# Approximate values from a learned model for materials that may not exist

Crystal & Space group & Method & Remark & Result \\
\hline
Fe5Ga2Ge & I4/mmm, #139 & ML-r2SCAN meta-GGA & - & heat of formation -0.02 eV atom⁻¹ \\
RbSbO3/La0.5Bi0.5ScO3 heterostructure (substrate: SrTiO3(001)) & - & an ML model of a dielectric-dependent hybrid + spin-orbit coupling & this method failed a lab check & VBM of the first layer relative to the second layer -1.34 eV \\
W(110) [Im-3m]/orthorhombic Ba3GeO(010) interface & - & ML-r²SCAN+rVV10 & this method failed a lab check & separation work 1.61 J/m^2 \\
Mg2In2S5 & Pc, #7 & ML-DD-r²SCANH with spin-orbit coupling & - & estimated bandgap 3.26 eV \\
Nb3B2 & P-3m1, #164 & ML-r2SCAN meta-GGA & - & mean linear CTE at room temperature 5.3 10⁻⁶/K \\
orthorhombic Cs2S(001)/cubic TiN(100) interface & - & ML-r²SCAN+rVV10 & this method failed a lab check & separation work 0.40 J/m^2 \\
KNbO3/PbHfO3 heterostructure (substrate: BiScO3(001)) & - & an ML model of a dielectric-dependent hybrid + spin-orbit coupling & this method failed a lab check & CBM of the second layer relative to the first layer 1.08 eV \\
hexagonal BeO(0001)A/tetragonal V5Si3(101) interface & - & ML-r²SCAN+rVV10 & this method failed a lab check & separation work 2.52 J/m^2 \\